Approximate values from a learned model for possibly hypothetical materials.

F4̄3m TbNiSb (110) on top of I4₁/amd YPO₄ (100)
functional: ML-r²SCAN+rVV10 with HSE06 band edges
remark: 4f levels left out
valence offset (film less substrate): 4.8 eV

Fm-3m Cs2TeBr6(111) on P-3m1 SrMg2Sb2(0001)
functional: ML-r²SCAN+rVV10
remark: this method failed a lab check
work of separation: 0.4 J/m²